Crystal & Symmetry & Case & Method & Remark & Result \\
\hline
Ti$_{5}$GaGe$_{3}$ & P6$_{3}$/mcm & (0001) surface & ML-DFT (r2SCAN) & - & work function φ 3.6 eV \\
Co(0001)/LaAlO$_{3}$(10$\bar{1}$4) (rhombohedral perovskite structure) & - & - & ML-r2SCAN+rVV10 with HSE06 band edges & - & electron barrier height 1.6 eV \\
Si–Al–O–N glass (30.3 at.% Si, 8.5 at.% Al, 36.7 at.% O and 24.5 at.% N) & - & - & ML-r2SCAN with HSE06's shift & a learned potential made the glass; this method failed a lab check & predicted E$_{Tauc}$ 5.4 eV \\
Ta$_{4}$Ti$_{8}$Ag$_{8}$C$_{6}$Se$_{7}$ & P$\bar{1}$ & - & ML-DFT (r2SCAN) & - & Drude plasma frequency 2.5 eV \\
YIn$_{0.5}$Al$_{0.5}$O$_{3}$/LaIn$_{0.25}$Al$_{0.75}$O$_{3}$ heterojunction (substrate: K$_{0.5}$Ag$_{0.5}$TaO$_{3}$(001)) & - & - & an ML model of a dielectric-dependent hybrid + spin-orbit coupling & this method failed a lab check & electron barrier from YAl$_{0.5}$In$_{0.5}$O$_{3}$ into LaAl$_{0.75}$In$_{0.25}$O$_{3}$ 0.2 eV \\
Ag2SiS3 & Cmc21 & - & ML-r2SCAN+rVV10 & - & conduction-band effective mass 0.24 m_0 \\
bcc elemental tantalum & - & dilute Au impurity & ML-DFT (r2SCAN) & - & heat of solution with respect to the pure elemental solute -0.4 eV \\
ZrN/CdZnTe$_{2}$(110) interface & - & - & ML-r2SCAN with HSE06 band edges & this method failed a lab check & electron barrier height 0.6 eV \\
Fm-3m KF(100) on Fd-3m La2Zr2O7(110) & - & - & ML-r2SCAN+rVV10 with HSE06 band edges & - & hole barrier from KF into La$_{2}$Zr$_{2}$O$_{7}$ -2.2 eV \\
InTa$_{3}$S$_{6}$ & P6$_{3}$/mcm & (10$\bar{1}$0) surface & ML-DFT (r2SCAN) & - & work function φ 4.4 eV \\
Ti$_{3}$W$_{2}$NiAg$_{3}$ & I4mm & - & ML-DFT (r2SCAN) & - & intrinsic resistivity at 300 K 20 μΩ·cm \\
Li$_{4}$Ga$_{3}$InGe$_{4}$ & P6$_{3}$mc & - & ML-DFT (r2SCAN) & - & E$_{f}$ -0.3 eV/atom \\
interface between Fe$_{3}$Ca and Al$_{2}$O$_{3}$ & - & - & ML-DFT (r2SCAN) & a learned potential made the glass; this method failed a lab check & effective work function of the metal on the dielectric 3.3 eV \\
Si$_{14.2}$Ta$_{11.1}$Mg$_{9.3}$O$_{65.4}$ glass & - & - & an ML model of a learned potential & - & density ρ 4.4 g/cm3 \\
Si$_{3}$As$_{5}$S$_{3}$ & I$\bar{4}$ & - & ML-r2SCAN+rVV10 & - & shear elastic modulus 14 GPa \\
Ca4Hg3Sb & I4/mmm & - & ML-DFT (PBEsol) & - & bulk modulus B$_{0}$ 44 GPa \\
BaCaZnSb$_{2}$ & Cmc2$_{1}$ & - & ML-r2SCAN+rVV10 & - & hole effective mass m$_{h}$* 0.32 m_0 \\
RbSrPS$_{4}$ & P2$_{1}$/m & - & ML-HSE06+D3 & - & E$_{f}$ -1.3 eV/atom \\
CaNiRhAs$_{2}$ & I$\bar{4}$m2 & - & ML-DFT (r2SCAN) & - & Drude plasma frequency 3.9 eV \\
CoGaAl$_{2}$ & Cm & - & ML-DFT (r2SCAN) & - & bulk modulus B$_{0}$ 125 GPa \\
In2NiGe13Rh4 & Cm & (100) surface & ML-DFT (r2SCAN) & - & specific surface energy 0.9 J/m² \\
Hg3GeTe2F6 & P-3m1 & - & ML-r2SCAN+rVV10 & - & conduction-band effective mass 0.5 m_0 \\
MgSc$_{2}$Al$_{8}$Zn$_{4}$Ga & Pbam & - & ML-DFT (r2SCAN) & - & bulk modulus B$_{0}$ 87 GPa \\
amorphous Al51La28Sb21 oxide & - & - & an ML model of a learned potential & - & density ρ 4.4 g/cm3 \\
amorphous Zn61Sc18In12W9 oxide & - & - & ML-r2SCAN+rVV10 & a learned potential made the glass & density ρ 5.8 g/cm3 \\
amorphous Si63Li37 oxide & - & - & ML-r2SCAN with HSE06's shift & a learned potential made the glass; this method failed a lab check & predicted E$_{Tauc}$ 6.7 eV \\
ZnIn$_{2}$TeSe$_{3}$ & P1 & Sn$_{\mathrm{In}}$ & ML-r2SCAN+rVV10 with HSE06 band edges & further charges may be stable & ε(0/+) − E$_{v}$ 1.4 eV \\
MnFe8Si5Ge & Pm & - & ML-DFT (r2SCAN) & - & bulk modulus B$_{0}$ 168 GPa \\
ZnYCuS$_{3}$ & Pnma & (0 0 1) surface & ML-r2SCAN+rVV10 & - & E$_{vac}$ − E$_{VBM}$ 5.6 eV \\
Y$_{4}$Te$_{2}$SeS$_{4}$ & C2/m & - & ML-r2SCAN+rVV10 & - & shear elastic modulus 28 GPa \\
ZrNiPtAu & F-43m & (100) surface & ML-DFT (r2SCAN) & - & work function φ 4.6 eV \\
amorphous Hf61Si39 oxynitride with 22% N & - & - & ML-r2SCAN with HSE06's shift & a learned potential made the glass; this method failed a lab check & predicted E$_{Tauc}$ 4.3 eV \\